Surrogate-model predictions

ML-HSE06 predicts that a nearest-neighbor Va_O–Va_Si pair in hafnon (hafnium silicate) has a pair binding energy for Va_O• + Va_Si′′′′ -> (Va_O-Va_Si)′′′ (energy released on pairing) of 3.35 eV. ML-HSE06 predicts that a nearest-neighbor Cd_Si–Cl_O pair in sinoite (disilicon dinitride oxide) has a pair binding energy for neutral pair from neutral constituents (energy released on pairing) of 5.77 eV. ML-HSE06 gives a nearest-neighbor Ca_In–Na_Ga pair in IGZO [P2/m] (ordered alloy) a pair binding energy for Ca_In′ + Na_Ga′′ -> (Ca_In-Na_Ga)′′′ (energy released on pairing) of -0.74 eV. ML-estimated HSE06 gives a nearest-neighbor In_Zr–Coᵢ pair in monoclinic zirconia [P2₁/c] a pair binding energy for E_F at the CBM (energy released on pairing) of 0.27 eV. ML-estimated HSE06 gives Hf on W's site next to interstitial N in 2H-WS2 [P63/mmc] a pair binding energy for Hf_W′ + Nᵢ× -> (Hf_W-Nᵢ)′ (energy released on pairing) of 1.39 eV. surrogate HSE06 gives a nearest-neighbor Cd_B–O_N pair in c-boron nitride a pair binding energy for E_F at midgap (energy released on pairing) of 2.14 eV. ML-predicted HSE06 gives a nearest-neighbor Re_Mg–Sc_Mg pair in magnesium oxide a pair binding energy for Re_Mg′ + Sc_Mg× + e⁻ -> (Re_Mg-Sc_Mg)′′ (energy released on pairing) of 0.84 eV. ML-estimated HSE06 gives a nearest-neighbor Br_N–Nb_Si pair in β-silicon nitride a pair binding energy for Br_N′′ + Nb_Si′ -> (Br_N-Nb_Si)′′′ (energy released on pairing) of 0.99 eV. ML-predicted HSE06 predicts that Cu on Ga's site next to interstitial C in zinc-blende GaAs [F-43m] has a pair binding energy for neutral pair from neutral constituents (energy released on pairing) of 1.54 eV. estimated HSE06 predicts that a nearest-neighbor Ag_Si–Al_Si pair in silicon has a pair binding energy for Ag_Si× + Al_Si′ -> (Ag_Si-Al_Si)′ (energy released on pairing) of 0.75 eV. ML-predicted HSE06 gives In on Ga's site next to O on P's site in zinc-blende GaP [F-43m] a pair binding energy for In_Ga× + O_P• -> (In_Ga-O_P)• (energy released on pairing) of 0.37 eV. estimated HSE06 gives a nearest-neighbor Y_Al–Zn_Al pair in rhombohedral perovskite lanthanum aluminate a pair binding energy for E_F at midgap (energy released on pairing) of 0.07 eV. ML-predicted HSE06 predicts that a nearest-neighbor As_In–C_O pair in c-indium oxide has a pair binding energy for As_In•• + C_O•••• -> (As_In-C_O)•••••• (energy released on pairing) of -0.44 eV. ML-HSE06 gives a nearest-neighbor Cl_S–In_Mo pair in 2H-molybdenum disulfide a pair binding energy for Cl_S• + In_Mo′ -> (Cl_S-In_Mo)× (energy released on pairing) of 0.89 eV. ML-estimated HSE06 gives S on N's site next to interstitial Li in wurtzite GaN [P63mc] a pair binding energy for E_F at midgap (energy released on pairing) of -0.42 eV. ML-predicted HSE06 gives F on C's site next to Mg on C's site in C [Fd-3m] a pair binding energy for neutral pair from neutral constituents (energy released on pairing) of 6.88 eV. ML-HSE06 gives a nearest-neighbor As_O–Mg_Al pair in α-alumina a pair binding energy for As_O•••• + Mg_Al× -> (As_O-Mg_Al)•••• (energy released on pairing) of 3.01 eV. ML-estimated HSE06 gives a nearest-neighbor Hf_Zr–Va_Si pair in zircon-type ZrSiO₄ a pair binding energy for Hf_Zr• + Va_Si× -> (Hf_Zr-Va_Si)• (energy released on pairing) of 0.8 eV. surrogate HSE06 gives a nearest-neighbor Cu_In–Va_Ga pair in CuAu-type In₀.₅Ga₀.₅As (ordered alloy) a pair binding energy for Cu_In× + Va_Ga′ + h⁺ -> (Cu_In-Va_Ga)× (energy released on pairing) of 0.64 eV. surrogate HSE06 predicts that a nearest-neighbor Cl_Se–I_Se pair in 2H-tungsten diselenide has a pair binding energy for neutral pair from neutral constituents (energy released on pairing) of 0.18 eV. ML-estimated HSE06 predicts that a nearest-neighbor Ga_Si–O_Si pair in 3C-silicon carbide [F-43m] has a pair binding energy for Ga_Si′ + O_Si× -> (Ga_Si-O_Si)′ (energy released on pairing) of 0.26 eV. ML-HSE06 gives C on O's site next to a vacancy of Ti in rutile TiO2 [P42/mnm] a pair binding energy for C_O•••••• + Va_Ti′′′′ -> (C_O-Va_Ti)•• (energy released on pairing) of 3.34 eV. ML-estimated HSE06 predicts that a nearest-neighbor Pt_Ge–Sn_Ge pair in germanium has a pair binding energy for Pt_Ge• + Sn_Ge× -> (Pt_Ge-Sn_Ge)• (energy released on pairing) of 0.14 eV. estimated HSE06 predicts that a nearest-neighbor Zn_O–Va_Zn pair in zinc oxide has a pair binding energy for Zn_O•••• + Va_Zn× -> (Zn_O-Va_Zn)•••• (energy released on pairing) of 5.2 eV.